Si21.4B11.8Al2.5O64.3 glass by ML-r2SCAN+rVV10 (remark: a learned potential made the glass) -> gravimetric density 2.10 g/cm^3
Si25.8Ca13.3O53N7.9 glass by ML-r2SCAN+rVV10 (remark: a learned potential made the glass) -> gravimetric density 2.72 g/cm^3
Ti34.9Ca6.7O22.2N36.2 glass by ML-r2SCAN+rVV10 (remark: a learned potential made the glass) -> gravimetric density 3.97 g/cm^3
GeAsTe glass (atomic ratio Ge:As:Te = 7:26:67) by ML-r2SCAN+rVV10 (remark: a learned potential made the glass) -> gravimetric density 5.42 g/cm^3
amorphous Te64Si24As12 oxide by ML-r2SCAN+rVV10 (remark: a learned potential made the glass) -> gravimetric density 4.79 g/cm^3
amorphous La74Zr26 oxide by ML-r2SCAN+rVV10 (remark: a learned potential made the glass) -> gravimetric density 6.05 g/cm^3
Ga29.9Si5Ti3.4O61.7 glass by ML-r2SCAN+rVV10 (remark: a learned potential made the glass) -> gravimetric density 4.62 g/cm^3
amorphous Zr38Mo23Ge39 by ML-r²SCAN (remark: a learned potential made the glass) -> gravimetric density 7.32 g/cm^3
amorphous W22Sb18Te60 by ML-r2SCAN+rVV10 (remark: a learned potential made the glass) -> gravimetric density 6.87 g/cm^3
Ta22.2Si7.4O70.4 glass by ML-r2SCAN+rVV10 (remark: a learned potential made the glass) -> gravimetric density 6.18 g/cm^3
Al31.2Ti7.3O61.5 glass by ML-r2SCAN+rVV10 (remark: a learned potential made the glass) -> gravimetric density 3.35 g/cm^3
Sn18In10.4Zn10O61.6 glass by ML-r2SCAN+rVV10 (remark: a learned potential made the glass) -> gravimetric density 6.52 g/cm^3
GeSbTe glass (atomic ratio Ge:Sb:Te = 52:7:41) by ML-r2SCAN+rVV10 (remark: a learned potential made the glass) -> gravimetric density 5.53 g/cm^3
Y23.8Sr20.3O55.9 glass by ML-r2SCAN+rVV10 (remark: a learned potential made the glass) -> gravimetric density 4.70 g/cm^3
In20.4Nb10.7Al4.6O64.3 glass by ML-r2SCAN+rVV10 (remark: a learned potential made the glass) -> gravimetric density 5.79 g/cm^3
Al19.5La9.9Ge7.6Si1.1O61.8 glass by ML-r2SCAN+rVV10 (remark: a learned potential made the glass) -> gravimetric density 4.37 g/cm^3